Formula; Space group; Method; Remark; Predicted absorption onset relative to the band gap [eV]
monoclinic Cs₅PO₆; C2/m; ML-r²SCAN shifted to the HSE06 gap; -; 0.349
orthorhombic AlSm₄SbS₉; Aea2; ML-r²SCAN shifted to the HSE06 gap; 4f levels left out; 0.087
tetragonal Bi₂PrO₄Cl; P4/mmm; ML-r²SCAN shifted to the HSE06 gap; 4f levels left out; 0.682
monoclinic Ni₂As₂O₇; C2/m; ML-r²SCAN+U shifted to the HSE06 gap; -; 0.375
monoclinic Ge₁₅TeO₃₂; C2; ML-r²SCAN shifted to the HSE06 gap; -; 0.641
CaGa2S4; P21/c; ML-r²SCAN shifted to the HSE06 gap; -; 0.144
triclinic C₉H₁₅N₅O₃; P1̄; ML-r²SCAN+rVV10 shifted to the HSE06 gap; -; 0.058
monoclinic LaCa₂SbO₆; P2₁/c; ML-r²SCAN shifted to the HSE06 gap; -; 0.404
Ca2Ta5GaBi6O25; P-1; ML-r²SCAN shifted to the HSE06 gap; -; 0.355
orthorhombic AcGaO₃ (actinium gallium oxide); Pnma; ML-r²SCAN shifted to the HSE06 gap; -; 0.179
tetragonal GaNb₂GeSbO₁₀; I4̄; ML-r²SCAN shifted to the HSE06 gap; -; 0.125
monoclinic H₅OsO₆; C2/m; ML-r²SCAN shifted to the HSE06 gap; -; 0.098
monoclinic Cu₃Sc₄MgLi₃S₅O₅; P2; ML-r²SCAN shifted to the HSE06 gap; -; 0.359
tetragonal Rb₂CI₂Cl₂; I4/mmm; ML-r²SCAN+rVV10 shifted to the HSE06 gap; -; 0.336
orthorhombic K₂Ag₂SnS₄ (potassium silver tin sulfide); Fddd; ML-r²SCAN shifted to the HSE06 gap; -; 0.154
orthorhombic Ca₂SiS₄; Pnma; ML-r²SCAN+rVV10 shifted to the HSE06 gap; -; 0.340
triclinic C₁₀H₁₀O₄; P1̄; ML-r²SCAN+rVV10 shifted to the HSE06 gap; -; 0.093
trigonal ZnAg₂Te₂ (zinc silver telluride); P3̄m1; ML-r²SCAN+rVV10 shifted to the HSE06 gap; -; 0.308
CsSc(N3)3; C2/c; ML-r²SCAN shifted to the HSE06 gap; -; 0.097
hexagonal Cs₄RbNaSb₂ (cesium rubidium sodium antimonide); P6̄m2; ML-r²SCAN+rVV10 shifted to the HSE06 gap; -; 0.401
triclinic C₁₂H₁₇ClO₃; P1̄; ML-r²SCAN+rVV10 shifted to the HSE06 gap; -; 0.060
cubic LiMnF₅ (lithium manganese fluoride); Pm3̄m; ML-r²SCAN+U shifted to the HSE06 gap; -; 0.441
tetragonal K₂NaInBr₆ (potassium sodium indium bromide); I4/m; ML-r²SCAN+rVV10 shifted to the HSE06 gap; -; 0.182
tetragonal CdThPuBaO₇; P4₂/mcm; ML-r²SCAN shifted to the HSE06 gap; -; 0.140